Surrogate-model predictions

Formula & Case & Method & Binding energy when E_F lies at mid-gap [eV] \\
\hline
wurtzite GaN & Y substituting for Ga directly beside one Hf atom in place of a host Ga atom & surrogate HSE06 & 0.07 \\